Estimated by a model fitted to DFT

monoclinic HfO2 in P21/c, interstitial Co next to interstitial F; ML-predicted HSE06 (remark: shallow levels aren't counted); transition level above valence band (-1/-2) 5.23 eV